Estimates, from a fitted model

Hi all, just a reminder that the ML-estimated bulk modulus of Na₂Sr(CO₃)₂ [R3̄, No. 148] is 49 GPa. Hi all, just a reminder that the ML-estimated formation enthalpy of AlNbNi₂Sn is -0.48 eV/atom. Hi all, just a reminder that the ML-estimated Debye temperature of ZnGe₂(BS₄)₂ (Pnma, No. 62) is 408 kelvin. Hi all, just a reminder that the ML-estimated lattice constant c of Rb₂CuCl₂.₈I₁.₂ [I4/mmm, No. 139] is 21.62 ångströms.